Machine-learning estimates, not calculations

{"formula": "beta-trisilicon tetranitride", "case": "lutetium–phosphorus complex (Lu_Si–P_Si)", "xc": "estimated HSE06", "binding energy Eb (isolated defects minus complex) for Lu_Si[-] + P_Si[3-] ⇌ (Lu_Si-P_Si)[4-] [eV]": -0.81}
{"formula": "4H-carborundum", "sg": "P63mc", "case": "tantalum–hydrogen complex (Ta_Si–H_i)", "xc": "surrogate HSE06", "binding energy Eb (isolated defects minus complex) for EF = Ev + Eg/2 [eV]": 1.02}
{"formula": "fcc copper", "sg": "Fm-3m", "case": "diffusion of copper-site sodium via copper vacancies", "xc": "estimated r2SCAN", "migration barrier [eV]": 0.97}
{"formula": "ferroelectric orthorhombic hafnium(IV) oxide", "case": "iron–strontium complex (Fe_Hf–Sr_Hf)", "xc": "surrogate HSE06", "remark": "shallow levels aren't counted", "charge-state transition level (-/2-) referenced to the VBM [eV]": 1.46}
{"formula": "wurtzite zinc monoxide", "sg": "P63mc", "case": "silicon diffusing interstitially, neutral charge state", "xc": "ML-HSE06", "migration barrier [eV]": 0.98}
{"formula": "α-gallium mononitride", "case": "vacancy–potassium complex (V_N–K_i)", "xc": "ML-HSE06", "binding energy Eb (isolated defects minus complex) for neutral pair from neutral constituents [eV]": 1.35}
{"formula": "beta-gallium sesquioxide", "case": "selenium–gallium complex (Se_O–Ga_i)", "xc": "ML-estimated HSE06", "binding energy Eb (isolated defects minus complex) for Se_O[0] + Ga_i[3+] ⇌ (Se_O-Ga_i)[3+] [eV]": 0.37}
{"formula": "rutile germanium(IV) oxide", "sg": "P42/mnm", "case": "carbon–antimony complex (C_O–Sb_Ge)", "xc": "ML-estimated HSE06", "remark": "shallow levels aren't counted", "charge-state transition level (5+/3+) referenced to the VBM [eV]": 1.07}